| Compound | Space group | Functional | Remark | Result |
|---|---|---|---|---|
| rhombohedral aluminum cobalt beryllium silicide (AlCo2Be8Si) | R3m | ML-r2SCAN | - | shear modulus 162 GPa |
| LaSiAlScOx glass (La:Si:Al:Sc = 72:13:8:7) | - | ML-r2SCAN | a learned potential made the glass | predicted gap with tail states 4.1 eV |
| VPd3 in contact with Si (111), with S segregated at the interface | - | ML-r2SCAN with HSE06 band edges | this method failed a lab check | electron barrier 0.5 eV |
| rhombohedral copper ruthenium sulfide (CuRu3S12) | R3c | ML-r2SCAN | - | energy of formation -0.3 eV/atom |